The numbers that follow are not calculations or measurements: all are machine-learned estimates of what the specified method would give. Some random noise has been added.

The binding energy Eb (neutral defects, > 0 is attractive) for an Au–Ga defect pair (Au_Si–Ga_Si) in zinc-blende Si0.5Ge0.5 (compositionally ordered alloy), according to surrogate DFT-HSE06, is 0.8 eV.
The surrogate DFT-r2SCAN data give the segregation energy (best interface site versus semiconductor bulk, negative values favour pile-up) for substitutional P at the junction of ScGe and Si(001) (remark: an idealized interface) as -1.4 eV.
In the case of the Mo_Sn–H_i complex in tetragonal SnO, the binding energy of the complex (> 0 is attractive) for neutral defects from surrogate DFT-HSE06 is about 2.08 eV.
System: the Sc(0001)/W2C(111) stack with B impurities at 6.8e14 cm⁻² between the layers (remark: not checked against measurements); functional: surrogate DFT-r2SCAN; relaxed separation work: about 3.9 J/m^2.
Result for an extra Pd atom between lattice sites at an interface site in the PdSn3 (relaxed from COD 1536193)/Si(110) stack (remark: an idealized interface), surrogate DFT-r2SCAN level, energy of segregation (dopant at the optimal interface site minus dopant in the semiconductor): -1.6 eV.
The surrogate DFT-HSE06 number for the binding energy of the complex (energy released on pairing) for neutral pair from neutral constituents of Zn on Ge's site next to interstitial vanadium in zinc-blende SiGe (F-43m, an ordered alloy) is 1.61 eV.
Going by surrogate DFT-HSE06, the binding energy (positive if they attract) (between neutral defects) for Li on Al's site next to interstitial Co in α-Al2O3 (R-3c) should be 8.28 eV.
The surrogate DFT-HSE06 binding energy (energy cost of separating the pair) for neutral defects for a vacancy of P next to Li on In's site in zinc-blende InP (F-43m) is 2.3 eV.
Within the surrogate DFT-HSE06 approximation, the binding energy (isolated defects minus complex) for neutral pair from neutral constituents for In on Si's site next to interstitial Ru in zinc-blende SiGe (F-43m, an ordered alloy) takes the value 1.4 eV.
